compound	functional	remark	ρ [g/cm³]
amorphous 50.9SnO2-14.9In2O3-24.8SiO2-9.3Al2O3 (mol%)	ML-r2SCAN+rVV10	a learned potential made the glass	5.4
amorphous 53.6SiO2-19.7ZrO2-9.3Nb2O5-17.5CaO (mol%)	ML-r2SCAN+rVV10	a learned potential made the glass	3.4